Surrogate-model predictions

formula & method & remark & work of separation W_sep [J m⁻²] \\
\hline
rhombohedral CrCl3(0001)/cubic InP(110) & estimated r²SCAN+rVV10 & - & 0.2 \\
Sr(111) on B-ended MgB2(10−14) (aluminium diboride structure) & estimated r²SCAN+rVV10 & this method has passed no lab check, and failed one on pairs that react & 1.8 \\
CsCl-type NdCd(100)/cubic NaF(100) & estimated r²SCAN+rVV10 & this method failed a lab check: work of separation & 0.4 \\
cubic GaP(111)A/rhombohedral RbErO2(10-14) & estimated r²SCAN+rVV10 & - & 1 \\